Estimated by a model fitted to DFT

Task: estimate the ML-predicted HSE06 result for a nearest-neighbor pair of interstitial H and Cl replacing a C atom in diamond (remark: shallow levels aren't counted).
Answer: (+1/0) level measured from the valence band maximum 3.37 eV

Task: estimate the ML-predicted HSE06 result for Re on Be's site next to Y on Be's site in wurtzite BeO (remark: shallow levels aren't counted).
Answer: +3/+2 thermodynamic level (from VBM) 3.13 eV

Task: estimate the estimated HSE06 result for a single Mg atom replacing Si directly beside Zn substituting for Si in beta-Si3N4.
Answer: binding energy with the Fermi level at mid-gap -2.09 eV

Q: What does surrogate HSE06 give for hafnium substituting for tin paired with a magnesium atom occupying a tin site in rutile SnO2 [P42/mnm]?
A: The complex binding energy for total charge 0 is 0.53 eV.

Task: estimate the surrogate HSE06 result for a complex of barium substituting for tungsten and a Ba_W substitution in 2H-WSe2 [P63/mmc].
Answer: binding energy, neutral complex from neutral partners 2.57 eV

Q: What does ML-predicted r2SCAN give for As interstitial, q = -1 in 4H-SiC?
A: The migration enthalpy is 1.8 eV.

Q: What does ML-HSE06 give for a nearest-neighbor pair of an extra, interstitial potassium atom and silicon replacing a tungsten atom in 2H-WS2 [P63/mmc]?
A: The binding energy (Fermi level at the valence band's top) is 0.38 eV.

Q: What does ML-predicted HSE06 give for a nearest-neighbor pair of phosphorus replacing a hafnium atom and sodium substituting for hafnium in monoclinic HfO2 (remark: shallow levels aren't counted)?
A: The thermodynamic -2/-4 level above the valence band is 4.73 eV.